{"compound": "Zn₃Al₂Te₆", "space_group": "C2, monoclinic", "method": "ML-r2SCAN meta-GGA", "remark": "without LO-TO splitting", "top zone-centre optical mode [cm⁻¹]": 325}
{"compound": "Cd₃ZnTe₄", "space_group": "P4̄3m, cubic", "method": "ML-r2SCAN+rVV10", "remark": "without LO-TO splitting", "top zone-centre optical mode [cm⁻¹]": 166}
{"compound": "BaSr2CaS4", "space_group": "P2/m", "method": "ML-r2SCAN+rVV10", "remark": "without LO-TO splitting", "top zone-centre optical mode [cm⁻¹]": 265}
{"compound": "double perovskite Sr₂MgMoO₆", "space_group": "I4/m, tetragonal", "method": "ML-r2SCAN meta-GGA", "remark": "without LO-TO splitting", "top zone-centre optical mode [cm⁻¹]": 828}
{"compound": "Sr₂AlAsO₆", "space_group": "Fm3̄m, cubic", "method": "ML-r2SCAN meta-GGA", "remark": "without LO-TO splitting", "top zone-centre optical mode [cm⁻¹]": 777}
{"compound": "Cs2TeH6", "space_group": "I4/m", "method": "ML-r2SCAN+rVV10", "remark": "without LO-TO splitting", "top zone-centre optical mode [cm⁻¹]": 2474}
{"compound": "RaLa₂Ta₈Mo₃N₂₁", "space_group": "P2₁2₁2₁, orthorhombic", "method": "ML-r2SCAN meta-GGA", "remark": "without LO-TO splitting", "top zone-centre optical mode [cm⁻¹]": 902}
{"compound": "RbH₂PO₄", "space_group": "P2₁/m, monoclinic", "method": "ML-r2SCAN meta-GGA", "remark": "without LO-TO splitting", "top zone-centre optical mode [cm⁻¹]": 3064}